Neither calculated nor measured, every value below is a machine-learned model's estimate of what the named method would find. Some random noise has been added.

Checked the surrogate r2SCAN dopant segregation energy for the Sr (fcc)/Si(111) heterointerface hosting the Fe_i defect (remark: an idealized interface) and got -1.7 eV.
The surrogate r2SCAN number for the segregation energy (minimum dopant energy over interface sites minus its energy within the semiconductor) of the NbAl3 (D022)/Si(111) interface with Cr at an interstitial site (remark: an idealized interface) is -2.45 eV.
At the surrogate r2SCAN level, the minimum segregation energy (interface minus semiconductor interior, at the most favourable site) for the YGe/Si(111) heterointerface hosting substitutional C on the Si site (remark: an idealized interface) is about -0.45 eV.
Within the surrogate r2SCAN approximation, the interface segregation energy for interstitial O sitting between the NiSi film and the SiGe(001) surface (remark: an idealized interface) takes the value about -1.6 eV.
Based on surrogate r2SCAN, the energy of segregation (dopant at the optimal interface site minus dopant in the semiconductor) for the N-on-Si substitution at the buried interface of HfH2-covered Si(001) (remark: an idealized interface) is estimated at -3.0 eV.
As for Zn at an interstitial site at the buried interface of PtGa2 (fluorite type)-covered Ge(111) (remark: an idealized interface), the minimum segregation energy (interface minus semiconductor interior, at the most favourable site) with surrogate r2SCAN comes out at -1.6 eV.
As for an interface between amorphous TiZrO4 and Ge(001) containing an extra Cu atom between lattice sites (remark: an idealized interface; a learned potential made the glass), the interface segregation energy with surrogate r2SCAN comes out at -1.0 eV.
System: one Nb atom in an interstitial position located at the Ge(001)/SrSi boundary (remark: an idealized interface); functional: surrogate r2SCAN; interface segregation energy (referenced to the dopant inside the semiconductor, negative if the best interface site attracts it): about -2.34 eV.
The entry for interstitial O at the interface between LaSi (FeB type) and Ge(001) (remark: an idealized interface) records the surrogate r2SCAN segregation energy (best interface site versus semiconductor bulk, negative values favour pile-up) as -3.2 eV.
Next is Sn occupying one Si site sitting between the ZrVSi film and the Si(001) surface (remark: an idealized interface), where surrogate r2SCAN puts the dopant segregation energy at 0.1 eV.
Modelling the Li_i defect at the buried interface of PtGe2-covered Si(001) (remark: an idealized interface) with surrogate r2SCAN, one finds that the interfacial dopant segregation energy is -0.5 eV.
Using surrogate r2SCAN, we find that the minimum segregation energy (interface minus semiconductor interior, at the most favourable site) for a single Li interstitial placed at the Gd3Si5-on-Si(110) interface (remark: an idealized interface) is about -0.98 eV.
The value we adopt for the surrogate r2SCAN interface segregation energy (lowest-energy interface site minus semiconductor bulk site) of interstitial S placed at the Mo8P5-on-Ge(001) interface (remark: an idealized interface) is about -3.07 eV.
In the case of a substitutional Se atom at an interface site in the Pt3Si/Ge(111) stack (remark: an idealized interface), the interfacial segregation energy (energy at the preferred interface site, taking the semiconductor interior as zero) from surrogate r2SCAN is about -1.3 eV.
